Machine-learning estimates, not calculations

Calculations on As on Hf's site next to Sr on Hf's site in monoclinic HfO2 (P21/c) with ML-hybrid DFT (HSE06) (remark: shallow levels aren't counted) yield an E(+/-) - E<sub>VBM</sub> of 1.18 eV.

Calculations on Be<sub>i</sub>–P<sub>C</sub> in 4H-SiC with surrogate hybrid DFT (HSE06) (remark: shallow levels aren't counted) yield an E(3+/+) - E<sub>VBM</sub> of 1.39 eV.